Estimates from a network trained on simulations.

Calculations on CoRuGaGe (space group F4̄3m, no. 216) with ML-r²SCAN yield a plasma frequency of 4.4 eV.

With ML-r2SCAN+U on a learned potential's paths, we obtain for migration of the Mg vacancy in MgF₂O₅ (space group Cmcm, no. 63) (ion charge: 2, path: the easiest) a migration barrier of 1.0 eV.

With an ML model of a dielectric-dependent hybrid + spin-orbit coupling, we obtain for the barium titanate–lead metastannate heterointerface on LaInO₃(001) (remark: this method failed a lab check) an electron barrier from the first layer into the second of 0.2 eV.

With ML-r²SCAN, we obtain for the (110) surface of Ti₈TaVW₂N₁₂ (space group P4mm, no. 99) a surface energy of 1.6 J/m2.

With ML-r2SCAN with HSE06 band edges, we obtain for ScIr2 on AlP(001) (remark: this method failed a lab check) an electron barrier of 0.5 eV.

Calculations on BiScO3/LaYO3 on NaNbO3(001) with an ML model of a dielectric-dependent hybrid + spin-orbit coupling (remark: this method failed a lab check) yield a hole barrier from the first layer into the second of 0.9 eV.

With ML-r²SCAN, we obtain for CrNi₅P (space group P4/mmm, no. 123) a phonon-limited resistivity at 300 K of 35 μΩ cm.

With ML-r²SCAN, we obtain for gallium nitride (101̄0) contacted by VPd₃ an interface energy of 1.3 J/m².

Calculations on Ge₃₁S₆₉ glass with ML-r2SCAN+D3 (remark: a learned potential made the glass) yield an estimated gap without tail states of 2.4 eV.

With ML-r2SCAN+rVV10, we obtain for (HfO₂)₀.₈₀₆(Ta₂O₅)₀.₀₇₅(SiO₂)₀.₁₁₈ glass (remark: a learned potential made the glass) a density of 8.5 g/cm³.

Calculations on In0.25Al0.6875Ga0.0625N/GaN on In0.1875Ga0.8125N(10−10) with ML-HSE06 + spin-orbit coupling (remark: this method failed a lab check) yield an electron barrier from the first layer into the second of -0.1 eV.

With ML-r²SCAN, we obtain for glassy Co₆₄W₇B₉P₂₀ (remark: a learned potential made the glass) a density of 8.9 g/cm³.

With ML-RPBE, we obtain for the (101) surface of NiIr (space group P4/mmm) an adsorption energy of H by RPBE of -0.4 eV.

With ML-r²SCAN, we obtain for the (110) surface of ZrGeN₂ (space group Pna2₁, no. 33) a surface energy of 0.9 J/m2.

With ML-r²SCAN, we obtain for the (100) surface of Ni2Te4I (space group C2/m) a work function of 5.1 eV.

Calculations on the β-Al₁.₂₅In₀.₅Ga₀.₂₅O₃–β-Al₀.₂₅In₀.₅Ga₁.₂₅O₃ heterointerface on β-Al₀.₂₅Ga₁.₇₅O₃(010) with an ML model of a dielectric-dependent hybrid + spin-orbit coupling (remark: this method failed a lab check) yield a hole barrier from the first layer into the second of -0.3 eV.